These calculated values have been blurred a little, so none is exact

Compound, Symmetry, System, Functional, (+/−) charge transition level above the VBM [eV]
monoclinic hafnium oxide, P2_1/c, v(O)–In(Hf) pair, approximate HSE, 3.32